Calculated results with some random noise added

crystal; space group; case; method; remark; result
monoclinic HfO2; P21/c; La substituting for Hf paired with Ta on the Hf site; approximate HSE06; -; Fermi-level-dependent binding energy at the conduction band's bottom -0.2 eV
wurtzite GaN; P63mc; single Mg atom replacing Ga with a single Mg atom replacing Ga as its nearest neighbour; approximate HSE06; -; binding energy when E_F lies at the conduction band's bottom -0.22 eV
zinc-blende InP; -; N on P's site next to a vacancy of P; approximate HSE06; -; defect-pair binding energy for N_P(0) + v_P(-1) → N_P–v_P(-1) 0.46 eV
Ga2O3; C2/m; Ta migration by the interstitial mechanism, β-phase, charge +5; approximate r2SCAN; "In r2SCAN a form with the displaced host atom further from the guest, or the host further rearranged, lies up to 0.3 eV below the lowest compact form; The r2SCAN search in 240 sites also met a path whose top is at only about 1.6 eV"; kinetic barrier to long-range diffusion (along [0 1 0]) 1.81 eV
MoS2; P63/mmc; boron migration by the interstitial mechanism, bulk 2H, charge +1; approximate r2SCAN; -; rate-limiting migration barrier (within the (0 0 1) plane) 1.01 eV
wurtzite ZnO; -; Ga on Zn's site next to Sn on Zn's site; approximate HSE06; -; neutral complex dissociation energy -0.3 eV
4H-SiC; P63mc; Cl on C's site next to Ga on Si's site; approximate HSE06; -; energy gain upon Cl_C(-1) + Ga_Si(-1) → Cl_C–Ga_Si(-2) 0.61 eV
monoclinic ZrO2; -; vacant O site next to Ti occupying one Zr site; approximate HSE06; -; pair binding energy (Ti_Zr(0) + v_O(+1) → Ti_Zr–v_O(+1)) 1.18 eV
HfSiO4; I41/amd; substitutional Si on the Hf sublattice; approximate HSE06; -; charge transition level (+1/0) below the conduction band minimum 6.16 eV
silicon; -; complex of a Sn atom occupying a Si site and interstitial Si; approximate HSE06; -; ε(0/-1) referenced to the valence band edge 1.69 eV
Hf0.5Zr0.5O2 in hafnia's polar orthorhombic form, with Hf and Zr in alternate (001) planes; -; 1NN complex of a single W atom replacing Hf with Ga at a site normally held by Hf; approximate HSE06; a level of Ga_Hf–W_Hf may be missing; transition level above valence band (+2/+1) 0.72 eV
zinc-blende GaAs; -; one Se atom in place of a host As atom and a single Cu atom replacing Ga on neighbouring sites; approximate HSE06; -; binding energy in the neutral charge state 1.96 eV
alpha-quartz SiO2; P3221; nearest-neighbor pair of a hydrogen interstitial and carbon substituting for oxygen; approximate HSE06; -; binding energy (positive if they attract) (Fermi level at the valence band's top) -2.91 eV
3C-GaP; -; single S atom replacing P and a single P vacancy side by side; approximate HSE06; "S_P–v_P(-2) can rearrange into a lower defect; S_P–v_P can rearrange into a lower defect; v_P(-3) can rearrange into a lower defect; v_P can rearrange into a lower defect; a lower state of v_P(-3) may be missing"; defect-pair binding energy for S_P(+1) + v_P(-3) → S_P–v_P(-2) 1.42 eV
rhombohedral LaAlO3; -; nearest-neighbor pair of substitutional strontium on the lanthanum sublattice and hafnium on the aluminum site; approximate HSE06; -; binding energy (positive if they attract) (Fermi level at the valence band's top) 0.2 eV
rutile GeO2; P42/mnm; Ga at a site normally held by Ge in the first coordination shell of one Si atom in place of a host Ge atom; approximate HSE06; -; pair binding energy at total charge +1 0.31 eV